| Formula | Space group | Functional | Remark | Result |
|---|---|---|---|---|
| junction between Zn0.125Cd0.875S0.1875Se0.8125 and InGaAs (In content 81.25%), strained to GaSb (001) | - | ML-HSE06 + spin-orbit coupling | this method failed a lab check | E_c(second layer) - E_c(first layer) -0.36 eV |
| BaSr3Ag2 | C2/m | ML-DFT (r2SCAN) | - | ω_p 2.27 eV |
| Cs5Sr2Mg2H13 | P63/mmc | ML-DFT (r2SCAN) | without LO-TO splitting | highest optical phonon frequency at Γ 1298 cm-1 |
| a-Ge22Se60S18 (at.%) | - | ML-r2SCAN+rVV10 | a learned potential made the glass | elastic modulus 12.3 GPa |